Estimates for ideal, clean interfaces

## film of rhombohedral Ti8C5(0001) on hexagonal GaN(10-10)
ML-estimated r2SCAN+rVV10 results
remark: this method failed a lab check: work of separation
work of separation: 4 J/m²

## Ni(111) in contact with BeO(11−20)
ML-estimated r2SCAN+rVV10 results
remark: this method failed a lab check: a work of adhesion's change between two substrates
work of separation: 0.9 J/m²

## film of tetragonal WSi2(001) on cubic ErAuSn(110)
ML-estimated r2SCAN+rVV10 results
remark: this method failed a lab check: work of separation
work of separation: 2.7 J/m²

## film of tetragonal W5Si3(100) on SiO2(001) [P41212]
ML-estimated r2SCAN+rVV10 results
remark: this method failed a lab check: work of separation
work of separation: 2.4 J/m²

## film of cubic Rb2S(111) on cubic Si(100)
ML-estimated r2SCAN+rVV10 results
work of separation: 0.6 J/m²

## film of cubic ScPt(111) on monoclinic MoO2(10-1)
ML-estimated r2SCAN+rVV10 results
work of separation: 2.4 J/m²

## film of cubic Ir(111) on cubic PbTe(111)
ML-estimated r2SCAN+rVV10 results
remark: this method failed a lab check: work of separation
work of separation: 1.2 J/m²

## film of orthorhombic Pd7Se4(010) on cubic MgS(100)
ML-estimated r2SCAN+rVV10 results
remark: this method failed a lab check: work of separation
work of separation: 0.9 J/m²